This document contains no calculations or measurements, only machine-learned estimates of what each named method would give. Some random noise has been added.

The ML-HSE06 hybrid DFT prediction for the pair binding energy for neutral pair from neutral constituents (positive = bound) of Co on Si's site next to interstitial Fe in diamond cubic Si (Fd-3m) is 1.97 eV.
Checked the ML-HSE06 hybrid DFT E$_{bind}$ (neutral pair from neutral constituents, isolated defects minus complex) for a nearest-neighbor $\mathrm{In_{Ge}}$–$\mathrm{Na_{i}}$ pair in zinc-blende Si$_{0.5}$Ge$_{0.5}$ (ordered alloy) and got 1.4 eV.
According to ML-HSE06 hybrid DFT, the total binding energy for a complex of one vacancy and three C and one B on adjoining lattice sites in diamond cubic Si (Fd-3m) (remark: all defects neutral) equals 2.29 eV.
The pair binding energy (isolated defects minus complex) for neutral pair from neutral constituents obtained with ML-HSE06 hybrid DFT for Fe on Ge's site next to Ta on Ge's site in diamond-cubic Ge (Fd-3m) is about 2.01 eV.
The short answer is that the ML-HSE06 hybrid DFT interstitial trapping energy (energy before capture minus energy after, neutral charge states throughout) for interstitial Ti trapped by the C4V cluster in diamond cubic elemental silicon is 4.21 eV.
For the binding energy Eb (energy released on pairing) for neutral defects for a complex of germanium on a lattice site and molybdenum on a lattice site in Si, the ML-HSE06 hybrid DFT value is about 0.4 eV.
Modelling the N2AlV cluster in diamond cubic silicon (remark: all defects neutral) with ML-HSE06 hybrid DFT, one finds that the overall binding energy is about 5.7 eV.
With ML-HSE06 hybrid DFT, the E_b (neutral pair from neutral constituents, positive means attraction) for interstitial Ni next to interstitial Zr in zinc-blende SiGe (F-43m, an ordered alloy) is 1.19 eV.
Applied to Co on Si's site next to H on Si's site in diamond cubic Si (Fd-3m), ML-HSE06 hybrid DFT gives the binding energy E_b (energy cost of separating the pair) for neutral pair from neutral constituents as 1.58 eV.
Here the pair binding energy for neutral pair from neutral constituents (energy cost of separating the pair) for B on Si's site next to Ni on Si's site in zinc-blende SiGe (F-43m, an ordered alloy) is given by ML-HSE06 hybrid DFT as -0.1 eV.
ML-HSE06 hybrid DFT predicts the association energy (energy cost of separating the pair) for neutral defects for the complex formed by the Hf interstitial and the Na interstitial in α-germanium to be 0.9 eV.
With the ML-HSE06 hybrid DFT functional, the pair binding energy (neutral pair from neutral constituents, positive = bound) for substitutional Al next to substitutional Al in diamond-cubic germanium (Fd$\bar{3}$m, #227) works out to about -0.4 eV.
We report the ML-HSE06 hybrid DFT binding energy (positive if they attract) (between neutral defects) for a nearest-neighbor Ni_Si–C_Ge pair in zinc-blende SiGe (F-43m, ordered arrangement of the alloy atoms) as about 0.8 eV.
